Machine-learning estimates, not calculations

estimated r2SCAN+rVV10 gives the CrO2(101)/monoclinic HfO2(10-1) interface (remark: this method failed a lab check: work of separation) a work of separation W_sep of 2.1 J/m2.
estimated r2SCAN+rVV10 gives the GaAs(110)/KErS2(10-14) interface a work of separation W_sep of 0.5 J/m2.
estimated r2SCAN+rVV10 gives the TaS2(0001)/Sr4As2O(101) interface (remark: this method failed a lab check: work of separation) a work of separation W_sep of 1.1 J/m2.
estimated r2SCAN+rVV10 gives the CoPt(101)/SrGa4(112) interface a work of separation W_sep of 2.7 J/m2.
estimated r2SCAN+rVV10 predicts that the Ce(111)/Al-terminated 312 MAX-type Ti3AlC2(0001) interface (remark: this method has passed no lab check, and failed one on pairs that react) has a work of separation W_sep of 2.7 J/m2.
estimated r2SCAN+rVV10 predicts that the RuAl2(101)/SrSi6N8(010) interface has a work of separation W_sep of 2.4 J/m2.
estimated r2SCAN+rVV10 predicts that Pm-3m LaPb3(110) on P4/nmm PrOI(001) (remark: this method failed a lab check: work of separation) has a work of separation W_sep of 0.3 J/m2.
estimated r2SCAN+rVV10 predicts that the Y3TaO7(100)/IrAs3(110) interface has a work of separation W_sep of 1 J/m2.
estimated r2SCAN+rVV10 gives the Ca2Ge(001)/CdTe(111)A interface a work of separation W_sep of 1.2 J/m2.
estimated r2SCAN+rVV10 gives the CaCd2Sb2(0001)/AgCuS(001) interface a work of separation W_sep of 1 J/m2.
estimated r2SCAN+rVV10 gives Fd-3m LiGa(110) on I-42d AgGaS2(101) (remark: this method failed a lab check: work of separation) a work of separation W_sep of 1.3 J/m2.
estimated r2SCAN+rVV10 predicts that the Pd(100)/K2PtCl4(001) interface (remark: this method failed a lab check: work of separation) has a work of separation W_sep of 0.3 J/m2.